Estimated by a model fitted to DFT

Calculations on interstitial H next to interstitial Li in wurtzite GaN [P63mc] with estimated HSE06 (remark: shallow levels aren't counted) yield a thermodynamic charge transition level (+2/0) from the valence band of 2.21 eV.
With ML-estimated HSE06, we obtain for the N-on-O substitution and Zn substituting for Ce on neighbouring sites in ceria (CeO2) [Fm-3m] (remark: shallow levels aren't counted) a transition level above valence band (+3/+2) of 1.64 eV.
With surrogate HSE06, we obtain for C on Zr's site next to N on O's site in baddeleyite (ZrO2) (remark: shallow levels aren't counted) a +3/-1 charge-state transition energy above the VBM of 2.33 eV.
With ML-predicted HSE06, we obtain for As substituting for O in the first coordination shell of the Mo_Ga substitutional defect in β-Ga2O3 (remark: shallow levels aren't counted) an energy of the +2/+1 transition above the valence band top of 2.08 eV.
With surrogate HSE06, we obtain for a single Cd atom replacing Zn directly beside a vacant Zn site in wurtzite ZnO (remark: shallow levels aren't counted) a position of the +2/+1 level above the VBM of 0.06 eV.
Calculations on substitutional W on the Ti site adjacent to the vanadium interstitial in tetragonal SrTiO3 [#140] with surrogate HSE06 (remark: shallow levels aren't counted) yield an ε(1+/0) − Ev of 3.23 eV.
Calculations on interstitial Co beside C replacing a Hf atom in HfO2 [Pca21] with estimated HSE06 (remark: shallow levels aren't counted) yield a transition level above valence band (-4/-5) of 5.34 eV.
Calculations on I on P's site next to interstitial Na in zinc-blende InP with ML-HSE06 (remark: shallow levels aren't counted) yield a transition level for +3/+1 relative to the VBM of 0.89 eV.